formula	method	remark	electron injection barrier [eV]
monolayer SnO on Cu(100)	ML-r²SCAN+rVV10 with HSE06 band edges	this method failed a lab check	1.59
monolayer TiS3 on PtTe2	ML-r²SCAN+rVV10 with HSE06 band edges	this method failed a lab check	0.27
1L MoSi2N4 on a Ru(0001) electrode	ML-r²SCAN+rVV10 with HSE06 band edges	this method failed a lab check	0.35
1L PtTe2 on a Pb(100) electrode	ML-r²SCAN+rVV10 with HSE06 band edges	this method failed a lab check	0.66
monolayer α-In2Se3 (tetrahedral In down) on Co(0001)	ML-r²SCAN+rVV10 with HSE06 band edges	this method failed a lab check	0.14
monolayer α-In2Se3 (octahedral In down) on Pb(110)	ML-r²SCAN+rVV10 with HSE06 band edges	this method failed a lab check	-0.51
1L SnO on a Td-MoTe2 electrode	ML-r²SCAN+rVV10 with HSE06 band edges	this method failed a lab check	2.51
monolayer phosphorene on ZrSiSe	ML-r²SCAN+rVV10 with HSE06 band edges	this method failed a lab check	0.95
monolayer GaTe on RuO2(110)	ML-r²SCAN+rVV10 with HSE06 band edges	this method failed a lab check	1.40
monolayer WSSe (Se side down) on Cu(111)	ML-r²SCAN+rVV10 with HSE06 band edges	this method failed a lab check	0.80
1L MoS2 on a Cu3Au(111) electrode	ML-r²SCAN+rVV10 with HSE06 band edges	this method failed a lab check	0.50
1L MoSe2 on a PtTe2 electrode	ML-r²SCAN+rVV10 with HSE06 band edges	this method failed a lab check	0.62
1L PtSe2 on a Sc(0001) electrode	ML-r²SCAN+rVV10 with HSE06 band edges	this method failed a lab check	1.38
1L MoSe2 on a ZrSiTe electrode	ML-r²SCAN+rVV10 with HSE06 band edges	this method failed a lab check	1.16
1L SnSe2 on an Ag(111) electrode	ML-r²SCAN+rVV10 with HSE06 band edges	this method failed a lab check	0.00
monolayer MoS2 on NbN(100)	ML-r²SCAN+rVV10 with HSE06 band edges	this method failed a lab check	0.26